Compound, Symmetry, Theory, Hole mass [m_e]
AgBeF6, Pmmn, ML-DFT (r2SCAN), 3.08
CuNiO₂, #53, ML-r2SCAN+U, 1.62
C₁₂H₁₂Br₃O₂Sb, #2, ML-r2SCAN+rVV10, 5.0
TlGeTe2, P21/c, ML-r2SCAN+rVV10, 0.62
H₈N₁₄Na₂S₄, #14, ML-r2SCAN+rVV10, 8.2
CGd₂I₂, #10, ML-r2SCAN+rVV10, 0.99
Br₂Cl₄Rb₂U, #12, ML-r2SCAN+U, 14.7
CsNbO₄Sr, #11, ML-DFT (r2SCAN), 7.3